{"formula": "Pnma GeS(001) on Pbcn MgTe2O5(110), fit 2", "xc": "ML-r²SCAN+rVV10", "remark": "this method failed a lab check", "ideal work of separation (W_sep) [J m-2]": 0.37}
{"formula": "trigonal IrBiS2", "sg": "P3m1", "xc": "ML-r²SCAN+rVV10", "shear modulus [GPa]": 23.1}
{"formula": "BeP2", "sg": "C2/c", "case": "S on P's site", "xc": "ML-r²SCAN with HSE06 band edges", "remark": "further charges may be stable", "(+/0) defect level above the top of the valence band [eV]": 0.90}
{"formula": "hexagonal NbHf4Te5", "sg": "P-6m2", "xc": "ML-DFT (r2SCAN)", "B_0 [GPa]": 104}
{"formula": "Na2OsCdH6", "sg": "P-3m1", "case": "Tl on Cd's site, in the growth that favours it most", "xc": "ML-r²SCAN with HSE06 band edges", "remark": "further charges may be stable", "formation energy (E_F = E_g/2) [eV]": 0.92}
{"formula": "monoclinic Mg2TeSe", "sg": "Cm", "case": "Li_Mg", "xc": "ML-r²SCAN+rVV10 with HSE06 band edges", "remark": "further charges may be stable", "(0/-) defect level above the top of the valence band [eV]": 0.81}
{"formula": "(100) tetragonal Se2O5H2 surface", "sg": "P-421c", "xc": "ML-r²SCAN+rVV10", "surface energy γ [J m-2]": 0.27}
{"formula": "(114) orthorhombic Nb2ZrB4 surface", "sg": "Immm", "xc": "ML-DFT (r2SCAN)", "E_vac − E_F [eV]": 3.87}
{"formula": "MgBeZn2Se4", "sg": "I-42m", "case": "F on Se's site, in the growth that favours it most", "xc": "ML-r²SCAN+rVV10 with HSE06 band edges", "remark": "further charges may be stable", "formation energy (E_F = E_g/2) [eV]": 1.89}
{"formula": "(10-12) hexagonal Ag3Au2 surface", "sg": "P63/mmc", "xc": "ML-r²SCAN+rVV10", "surface energy γ [J m-2]": 1.24}
{"formula": "orthorhombic SnMnGe6Se8", "sg": "Immm", "xc": "ML-DFT (r2SCAN)", "shear modulus [GPa]": 34.5}
{"formula": "P63mc CdS(11-20) on P63mc BeO(11-20)", "xc": "ML-r²SCAN+rVV10 with HSE06 band edges", "valence band offset ΔE_v (positive if lower in the substrate) [eV]": 2.11}